All results below come from a machine-learned surrogate that estimates what the named method would give; none is a calculation or measurement. Some random noise has been added.

For the work of separation after relaxation for the TiN(001)/HfC(001) (rock salt structure) boundary decorated with B at a dose of 9.3e14 cm^-2 (remark: this method has passed no lab check, and failed one on pairs that react), the ML-predicted r2SCAN+rVV10 value is 1.8 J/m2.
Our ML-predicted HSE06 estimate of the total binding energy (fully separated minus clustered, neutral charge states throughout) for a single SbNV defect in Ge is 3.2 eV.
Applied to the P_Zn substitutional defect and Mn on the Zn sublattice on neighbouring sites in ZnO (P63mc), ML-predicted HSE06 gives the neutral complex binding energy as about 0.1 eV.
Our ML-predicted r2SCAN estimate of the segregation energy for In at a site normally held by Si located at the Si(110)/ZrGa (relaxed from COD 1522708) boundary (remark: an idealized interface) is -1.63 eV.
Modelling Cu(111) deposited over O at an areal density of 14.4 nm^-2 on HfO2(111) (baddeleyite structure) (remark: this method failed a lab check: a work of adhesion's change between two substrates) with ML-predicted r2SCAN+rVV10, one finds that the relaxed separation work is about 0.27 J/m².
The ML-predicted r2SCAN data give the interfacial segregation energy (energy at the preferred interface site, taking the semiconductor interior as zero) for a single Ag interstitial sitting between the Au2Ga film and the Si(110) surface (remark: an idealized interface) as about -2.2 eV.
The short answer is that the ML-predicted r2SCAN work of adhesion (energy per area to part the interface into relaxed surfaces, leaving the impurity where the energy is lower) for the interface between Mo(110) and TiO2-ended SrTiO3(001) (cubic perovskite structure) containing Si at an areal density of 4.9 nm^-2 (remark: not checked against measurements) is 0.8 J/m2.
Checked the ML-predicted r2SCAN dopant segregation energy for Sn on a host lattice site at the buried interface of Tl-covered Ge(001) (remark: an idealized interface) and got -0.6 eV.
For a vacancy left by a missing O atom next to a single Cl atom replacing O in GeO2 (P42/mnm), the ML-predicted HSE06 defect binding energy (pair and separate parts all uncharged, positive means bound) is -0.2 eV.
When ErSi (CrB type) on Si(110) with one Na atom in an interstitial position at the interface (remark: an idealized interface) is treated with ML-predicted r2SCAN, the segregation energy (final minus initial energy as the dopant leaves the semiconductor interior for the best interface site) is -0.36 eV.
For one Cl atom in an interstitial position trapped by a vacancy whose nearest neighbours include two In in Ge (remark: all defects neutral), the ML-predicted HSE06 binding energy of the added interstitial is 3.0 eV.
The short answer is that the ML-predicted HSE06 interstitial-to-cluster binding energy for the vacancy-dopant cluster Te2V in Si with Sc at an interstitial site attached (remark: all defects neutral) is about 2.1 eV.
In ML-predicted HSE06, the neutral complex binding energy associated with a complex of Ta at a site normally held by Sn and the Ti interstitial at nearest-neighbour separation in SnO (P4/nmm) is 0.44 eV.
